Estimated by a model fitted to DFT

Task: estimate the ML-estimated HSE06 result for a pair made of nickel at an interstitial site and a zirconium-for-hafnium substitution (Niᵢ–Zr_Hf) in monoclinic hafnia.
Answer: association energy (Zr_Hf× + Niᵢ× -> (Zr_Hf–Niᵢ)×, energy cost of separating the pair) 0.11 eV